# ML estimates for real and hypothetical materials

When Sn(100) (I4_1/amd)/Ru2B3(10-12) (P6_3/mmc) is calculated with ML-r²SCAN+rVV10, the work function of the film minus that of the substrate is -0.99 eV.

When Na24Cd3SnCl32 (P21) is calculated with ML-r²SCAN+rVV10 shifted to the HSE06 gap, the index of refraction n for 589 nm light is 1.71.

We ran ML-r2SCAN meta-GGA on tetragonal CaSi30Sr4U14Zr21 (I4_1md, no. 109) and found that its elastic anisotropy index Aᵁ is 0.32.

When rhombohedral GeHfNi4Se2 (R3m, no. 160) is calculated with ML-r2SCAN meta-GGA, the max. atomic moment is 0.219 Bohr magnetons.

We ran ML-r2SCAN meta-GGA on InPd3Pt4 (I41/a) and found that its DOS at the Fermi level is 1.13 per eV per atom.

When hexagonal Co5Cu (P-6m2, no. 187) is calculated with ML-r2SCAN meta-GGA, the estimated energy gap including spin-orbit interaction is 0.00 eV.

When Ta3Mn2Ti (P4/mmm) is calculated with ML-r2SCAN meta-GGA, the transverse wave speed c_T is 2.72 km s⁻¹.

When monoclinic B16Na2O13Si4Ti (P2_1/c, no. 14) is calculated with ML-r²SCAN shifted to the HSE06 gap, the refractive index n_c at 589 nm is 2.15.